Rough figures, taken from calculations and perturbed at random.

The approximate HSE06 with spin–orbit coupling prediction for the shift in the Schottky barrier for electrons of substitutional P on Si site 1 (2 Ge and 2 Si neighbors) in layer 2 of the a-Ti0.50(Si,Ge)0.50/Si0.5Ge0.5 interface (sample 15) is about -0.3 eV.
Based on approximate HSE06 with spin–orbit coupling, the shift in the Schottky barrier for electrons for Al for Si in plane 2 (site 3, with 2 Ge and 2 Si as neighbours) at a contact of amorphous Ti0.50(Si,Ge)0.50 on Si0.5Ge0.5, wide sample 6 is estimated at 0.2 eV.
Using approximate HSE06 with spin–orbit coupling, we find that the shift in the Schottky barrier for electrons for substitutional Ga on Si site 1 (1 Ge and 3 Si neighbors) in layer 2 of the a-Ti0.50(Si,Ge)0.50/Si0.5Ge0.5 interface (sample 13) is 0.16 eV.
The approximate HSE06 (Ansatz, unrelaxed) functional places the shift in the Schottky barrier for electrons for substitutional P on Si site 1 (1 Ge and 3 Si neighbours) in plane 3 of the a-Ti0.50(Si,Ge)0.50/Si0.5Ge0.5 contact (wide sample 10) at -0.34 eV.
With exchange and correlation described by approximate r2SCAN (VASP, relaxed), the shift in the Schottky barrier for electrons for the aluminum impurity occupying silicon site 1 in plane 4, surrounded by 4 Si, at an amorphous Ti0.50Si0.50 contact on silicon (sample 11) is 0.5 eV.
Approximate HSE06 (Ansatz, unrelaxed) predicts the shift in the Schottky barrier for electrons for As substituting for Si in the film (site 11, 4 Ti and 3 Si neighbors) of the amorphous Ti0.50Si0.50/Si contact (wide sample 5) to be -0.01 eV.
Next is S substituting for Si in the film (site 8, 5 Ti and 4 Si neighbors) of the amorphous Ti0.50Si0.50/Si contact (wide sample 10), where approximate r2SCAN (VASP, relaxed, k points: 3) puts the shift in the Schottky barrier for electrons at -0.12 eV.
The shift in the Schottky barrier for electrons that approximate r2SCAN (VASP, relaxed, spin orbit: False) assigns to Sn for Si in the film (site 3, with 6 Zr and 3 Si as neighbours) at a contact of amorphous Zr0.50Si0.50 on Si, sample 2 is about 0.11 eV.
In the case of the Ga impurity occupying Si site 1 in the amorphous Ti0.50Si0.50 contact film on Si (sample 3, neighbouring atoms: 4 Ti and 3 Si), the shift in the Schottky barrier for electrons from approximate r2SCAN (VASP, relaxed, cutoff ev: 500, datasets: semicore) is 0.07 eV.
In the approximate r2SCAN (VASP, relaxed, spin orbit: False) description of Sb_Si at the a-Ti0.62(Si,Ge)0.38/Si0.5Ge0.5 interface (sample 1, layer 1, site 4, nearest neighbors: 2 Ti, 3 Ge), the shift in the Schottky barrier for electrons is -0.11 eV.
The value we adopt for the approximate r2SCAN (VASP, unrelaxed, k points: 4) shift in the Schottky barrier for electrons of S substituting for Si in atomic layer 1 of the interface between amorphous Ti0.50Si0.50 and Si (site 2, coordinated by 2 Ti and 3 Si, sample 13) is -0.18 eV.
For a system consisting of P substituting for Si in atomic layer 2 (site 3, coordinated by 1 Ti, 2 Ge and 2 Si) in sample 2 of an amorphous Ti0.62(Si,Ge)0.38 contact on Si0.5Ge0.5, the approximate HSE06 (VASP, unrelaxed, k points: 2) shift in the Schottky barrier for electrons is about -0.19 eV.
Result for As substituting for Si in atomic layer 1 of the interface between amorphous Mo0.33Si0.67 and Si (site 1, coordinated by 1 Mo and 4 Si, sample 1), approximate r2SCAN (VASP, relaxed) level, shift in the Schottky barrier for electrons: -0.29 eV.
In this work, the shift in the Schottky barrier for electrons for the phosphorus impurity replacing the silicon atom at site 3 (surrounded by 4 Ti and 2 Si) in atomic plane 1 of sample 6 of an amorphous Ti0.50(Si,Ge)0.50 contact to Si0.5Ge0.5 at the approximate r2SCAN (VASP, relaxed) level is 0.0 eV.
Entry for As substituting for Si in atomic layer 1 of the interface between amorphous Co0.50Si0.50 and Si (site 1, coordinated by 1 Co and 3 Si, sample 2): approximate r2SCAN (VASP, relaxed, force limit: 0.01) shift in the Schottky barrier for electrons = -0.22 eV.
For a system consisting of Ga substituting for Si in atomic layer 1 of the interface between amorphous Ti0.50Si0.50 and Si (site 3, coordinated by 2 Ti and 3 Si, sample 15), the approximate HSE06 (Ansatz, unrelaxed, k points: 2) shift in the Schottky barrier for electrons is 0.1 eV.
When the aluminum impurity occupying silicon site 1 in plane 3, surrounded by 4 Si, at an amorphous Ni0.50Si0.50 contact on silicon (sample 1) is treated with approximate r2SCAN (VASP, relaxed), the shift in the Schottky barrier for electrons is about 0.36 eV.
Using approximate r2SCAN (VASP, relaxed, k points: 4), we find that the shift in the Schottky barrier for electrons for As replacing Ge at site 5 of an amorphous Ti0.33(Si,Ge)0.67 film in contact with Si0.5Ge0.5 (sample 4, coordination: 3 Ti, 2 Ge, 1 Si) is about -0.10 eV.
